| Crystal | Method | Remark | CBM of Zn$_{0.1875}$Mg$_{0.8125}$S$_{0.0625}$Te$_{0.9375}$ relative to AlSb [eV] |
|---|---|---|---|
| AlSb/Zn$_{0.1875}$Mg$_{0.8125}$S$_{0.0625}$Te$_{0.9375}$ heterojunction on a (001) CdTe substrate | ML-HSE06 with spin–orbit coupling | this method failed a lab check | 0.24 |